Ba3Sr8AgPd3Au (P4/mmm) by ML-r2SCAN meta-GGA → K0 21.3 GPa
triclinic Cr2AsPSe8 (P-1, #2) by ML-r²SCAN+U → K0 21.8 GPa
orthorhombic Hf2CoB2 (Cmmm, #65) by ML-r2SCAN meta-GGA → K0 200 GPa
monoclinic TiCoZn11 (C2/m, #12) by ML-r2SCAN meta-GGA → K0 109 GPa
BeB3N4 (P-43m) by ML-DFT (PBEsol) → K0 319 GPa
cubic PdWCrMn (F-43m, #216) by ML-r2SCAN meta-GGA → K0 178 GPa
orthorhombic YBi2TaO8 (Cmmm, #65) by ML-r2SCAN meta-GGA → K0 149 GPa
VRuGa (I4mm) by ML-r2SCAN meta-GGA → K0 203 GPa
rhombohedral LaMgAu4Bi2 (R-3m, #166) by ML-r2SCAN meta-GGA → K0 77 GPa
Cs3Rb2Mg8Cd12P15 (P4/mmm) by ML-r²SCAN+rVV10 → K0 42.4 GPa
Ti4ZnC2S (P-6m2) by ML-r²SCAN+rVV10 → K0 155 GPa
tetragonal Ca2Sc7Hf2In3C3O2 (P4mm, #99) by ML-DFT (PBEsol) → K0 93 GPa
La24Te4As9P3S8 (P-62m) by ML-r²SCAN+rVV10 → K0 73 GPa
Fe2NbTe4 (C2/m) by ML-r²SCAN+rVV10 → K0 46.4 GPa
BaYZn2Al2 (P-3m1) by ML-r2SCAN meta-GGA → K0 51.5 GPa
orthorhombic Y3Rh2Cu (C222, #21) by ML-r2SCAN meta-GGA → K0 94 GPa
hexagonal Sc13Nb3N16 (P-6m2, #187) by ML-r2SCAN meta-GGA → K0 229 GPa
tetragonal ScMg12 (I4/mmm, #139) by ML-r2SCAN meta-GGA → K0 40.8 GPa
monoclinic Ta3Sn2SbO12 (C2/m, #12) by ML-r2SCAN meta-GGA → K0 122 GPa
trigonal TiNb3W2O2 (P3m1, #156) by ML-r2SCAN meta-GGA → K0 235 GPa
monoclinic KMgGeTe3 (C2/m, #12) by ML-r²SCAN+rVV10 → K0 23.3 GPa
rhombohedral SrTi7Nb4N4 (R3m, #160) by ML-DFT-LDA → K0 166 GPa
trigonal TiCu2As2 (P-3m1, #164) by ML-r2SCAN meta-GGA → K0 117 GPa
rhombohedral K3NaZnP2 (R3, #146) by ML-r²SCAN+rVV10 → K0 21.0 GPa
orthorhombic LaCo3O6 (Cmcm, #63) by ML-r2SCAN meta-GGA → K0 168 GPa
orthorhombic Ag4Se (Pmn2_1, #31) by ML-r²SCAN+rVV10 → K0 85 GPa
trigonal AcFeGe2O7 (P3_121, #152) by ML-r²SCAN+U+rVV10 → K0 118 GPa
orthorhombic Hf8Co3Pd (C222, #21) by ML-r2SCAN meta-GGA → K0 131 GPa
monoclinic C16H14N4O (P2_1, #4) by ML-r²SCAN+rVV10 → K0 12.5 GPa
tetragonal Rh6CuAl4Sn (P4/mmm, #123) by ML-r2SCAN meta-GGA → K0 208 GPa
hexagonal SrScRh3Sn2 (P6_3/mmc, #194) by ML-r²SCAN+rVV10 → K0 91 GPa
trigonal CdZrTeO6 (P312, #149) by ML-r²SCAN+rVV10 → K0 123 GPa